Estimated by a model fitted to DFT

compound; space group; system; functional; remark; result
monoclinic HfO2; -; 1NN complex of the S_O substitutional defect with Mo on the Hf sublattice; ML-predicted HSE06; shallow levels aren't counted; +8/+6 level relative to the VBM 0.6 eV
hafnon (HfSiO4); -; Sc in place of one Si atom beside a Cl_O substitution; ML-estimated HSE06; -; fixed-charge binding energy for Cl_O(+1) + Sc_Si(+1) → Cl_O–Sc_Si(+2) 1.09 eV
wurtzite GaN; -; F on N's site next to a vacancy of N; surrogate HSE06; shallow levels aren't counted; transition level for +3/+1 relative to the VBM 1.97 eV
alpha-Al2O3; R-3c; complex of the Sr_Al substitutional defect and substitutional Y on the Al site at nearest-neighbour separation; ML-HSE06; shallow levels aren't counted; position of the +2/+1 level above the VBM 0.38 eV